| compound | case | method | remark | IP [eV] |
|---|---|---|---|---|
| samarium pyrogermanate pyrochlore | (311) surface plane | ML-r2SCAN+rVV10 | 4f levels left out | 5.72 |